| Compound | Space group | Case | Theory | Remark | Result |
|---|---|---|---|---|---|
| palladium platinum boride (Pd₄PtB) | C2/c | (110)-oriented surface | ML-r2SCAN | - | E_vac − E_F 4.71 eV |
| Hg0.125Zn0.5625Cd0.3125Se0.4375Te0.5625/Hg0.375Mg0.625S0.625Se0.375 on ZnTe(001) | - | - | ML-HSE06 + SOC | this method failed a lab check | ΔE_c (Hg₀.₃₇₅Mg₀.₆₂₅S₀.₆₂₅Se₀.₃₇₅ relative to Hg₀.₁₂₅Zn₀.₅₆₂₅Cd₀.₃₁₂₅Se₀.₄₃₇₅Te₀.₅₆₂₅) -0.23 eV |
| calcium vanadium oxide (Ca₅VO₆) | C2/m | (131)-oriented surface | ML-r2SCAN | - | ionisation energy 1.66 eV |
| cadmium tungsten gold oxide (Cd₂WAu₄O₁₀) | I2₁3 | Cd vacancy hopping, ion charge: 3, path: the easiest | ML-r2SCAN+U on a learned potential's paths | - | migration energy 1.08 eV |
| As₀.₁₂Te₀.₁₄Se₀.₇₄ glass | - | - | ML-r2SCAN+rVV10 | a learned potential made the glass | E_form 0.07 eV atom⁻¹ |
| CeSi3N5 | P212121 | - | ML-HSE06 | - | predicted energy gap 3.85 eV |
| GaTe monolayer contacted by Bi(011̄2) | - | - | ML-r2SCAN+rVV10 with HSE06 band edges | this method failed a lab check | n-type Schottky barrier height 0.59 eV |
| Ge2Cr2O7 | P21/c | - | ML-HSE06 | - | predicted energy gap 4.30 eV |
| HgZnS (Hg content 56.25%)/InGaP (In content 56.25%) on GaAs(110) | - | - | ML-HSE06 + SOC | this method failed a lab check | ΔE_c (In₀.₅₆₂₅Ga₀.₄₃₇₅P relative to Hg₀.₅₆₂₅Zn₀.₄₃₇₅S) 0.93 eV |
| ordered Si₀.₂₅Sn₀.₇₅I₄ | P2₁/m | (100)-oriented surface | ML-r2SCAN+rVV10 | - | ionisation energy 6.42 eV |
| Ca₆Te₅Se | C2/m | substitutional Li impurity at the Ca site (Li(Ca)) | ML-r2SCAN+rVV10 with HSE06 band edges | further charges may be stable | (0/1-) acceptor level above the valence band 0.11 eV |
| Ta(110)/CdF₂(111) | - | - | ML-r2SCAN+rVV10 | this method failed a lab check | interfacial work of separation 1.83 J m-2 |
| orthorhombic CsPbBr₃(010)/tetragonal BaO₂(001) interface | - | - | ML-r2SCAN+rVV10 with HSE06 band edges | - | ΔE_v (CsPbBr₃ relative to BaO₂) 0.78 eV |
| beryllium titanium oxide (Be₈TiO₃) | P1 | (101)-oriented surface | ML-PBEsol | - | surface energy 1.59 J m-2 |
| Li-Cu-Ni-Tl compound LiCuNi₂Tl₄ | I4̄ | - | ML-HSE06 | - | predicted energy gap 0.00 eV |
| Li2HgSiSe2S2 | C2 | (001) surface, from the bulk band edges | ML-HSE06 | - | ionisation energy 6.31 eV |
| film of cubic Al(110) on trigonal CaMg₂As₂(0001), fit 2 | - | - | ML-r2SCAN+rVV10 | this method failed a lab check | interfacial work of separation 0.92 J m-2 |
| amorphous Ni47Si24La22Sn7 oxide | - | - | ML-r2SCAN+rVV10 | a learned potential made the glass | E_form -2.63 eV atom⁻¹ |
| barium molybdenum oxide (BaMo₂O₇) | R3̄ | - | ML-HSE06 | - | predicted energy gap 4.87 eV |
| lanthanum magnesium zinc selenide (La₂MgZnSe₅) | Cmc2₁ | - | ML-r2SCAN+rVV10 | - | shear modulus 34.0 GPa |
| Ge₀.₇Zn₀.₂₂W₀.₀₈O₁.₈₆ glass | - | - | ML-r2SCAN | a learned potential made the glass | static relative permittivity 7.9 |
| Zn₀.₅₆₂₅Cd₀.₄₃₇₅Se₀.₃₇₅Te₀.₆₂₅/Al₀.₂₅Ga₀.₇₅As₀.₄₃₇₅Sb₀.₅₆₂₅ on In₀.₃₁₂₅Al₀.₆₈₇₅As(001) | - | - | ML-HSE06 + SOC | this method failed a lab check | ΔE_c (Al₀.₂₅Ga₀.₇₅As₀.₄₃₇₅Sb₀.₅₆₂₅ relative to Zn₀.₅₆₂₅Cd₀.₄₃₇₅Se₀.₃₇₅Te₀.₆₂₅) 0.20 eV |
| Bi₃Mn₂Sb₃O₁₄ | R3̄m | Bi_Mn + Mn_Bi antisite pair, charge: 0 | ML-r2SCAN+U | - | close anti-site pair energy 0.61 eV |
| monolayer WSSe (Se side down) on Sn(101) | - | - | ML-r2SCAN+rVV10 | - | unrelaxed work of separation W_sep 0.36 J m-2 |